At the ML-r2SCAN+rVV10 level, Mn6Ti8O25 [Pm-3m] shows a m_h* of 6.3 m₀.
At the ML-DFT-r2SCAN level, PdSiSe [Pca21] shows a m_h* of 0.38 m₀.
At the ML-r2SCAN+U level, Ni3MoO6 [Fmmm] shows a m_h* of 2.06 m₀.
At the ML-r2SCAN+U level, BaV6O11 [Cmc21] shows a m_h* of 6.2 m₀.
At the ML-DFT-r2SCAN level, cubic Ca₂MgIrO₆ [Fm3̄m] shows a m_h* of 1.74 m₀.
According to ML-DFT-r2SCAN, orthorhombic SrB₅O₇F₃ [Cmc2₁] has a m_h* of 5.9 m₀.
At the ML-DFT-r2SCAN level, monoclinic TiSiTe₄ [P2₁/c] shows a m_h* of 0.81 m₀.
At the ML-r2SCAN+rVV10 level, triclinic C₁₈H₁₄N₂O₄ [P1̄] shows a m_h* of 6.8 m₀.
At the ML-r2SCAN+U level, Na3VP3O9H [P213] shows a m_h* of 22.2 m₀.
At the ML-DFT-r2SCAN level, rhombohedral Li₄BaP₂ [R3̄m] shows a m_h* of 0.68 m₀.
According to ML-DFT-r2SCAN, orthorhombic gallium molybdate (Ga₂Mo₃O₁₂) [Pbcn] has a m_h* of 6.8 m₀.
According to ML-r2SCAN+rVV10, Te10H8N2O4Se [P-1] has a m_h* of 1.04 m₀.
At the ML-DFT-r2SCAN level, monoclinic Ba₄ErRu₃O₁₂ [Cm] shows a m_h* of 11.6 m₀.
At the ML-r2SCAN+rVV10 level, monoclinic RbFrBeBr₄ [P2₁/m] shows a m_h* of 1.74 m₀.
According to ML-r2SCAN+rVV10, triclinic C₃₄H₃₅Se₃O₂ [P1] has a m_h* of 9.7 m₀.
At the ML-r2SCAN+rVV10, without spin-orbit coupling, averaged at 300 K, over all directions level, trigonal LiYZnAs₂ [P3m1] shows a direction-averaged hole mass of 0.33 m₀.
At the ML-DFT-r2SCAN level, monoclinic MgZn₂SeO₆ [C2/c] shows a m_h* of 3.5 m₀.
At the ML-DFT-r2SCAN level, Li7Ac2HfRh7S19 [P-4m2] shows a m_h* of 2.47 m₀.
According to ML-HSE06 with spin-orbit coupling where it matters, averaged at 300 K, over all directions, monoclinic Li₂BiSbSe₄ [P2₁/m] has an avg. m_h* at the HSE06 level of 0.54 m₀.
According to ML-r2SCAN+rVV10, ferroelectric SnPS₃ has a m_h* of 1.22 m₀.
At the ML-r2SCAN+rVV10 level, monoclinic CsFePo₂ [C2/m] shows a m_h* of 0.76 m₀.
At the ML-r2SCAN+rVV10, without spin-orbit coupling, averaged at 300 K, over all directions level, monoclinic lithium pertechnetate (LiTcO₄) [P2₁/c] shows a direction-averaged hole mass of 9.0 m₀.
At the ML-DFT-r2SCAN level, LaMg2NbN4 [C2/m] shows a m_h* of 1.21 m₀.
At the ML-DFT-r2SCAN level, Ga4Ge2O8(OH)F3 [Pc] shows a m_h* of 5.1 m₀.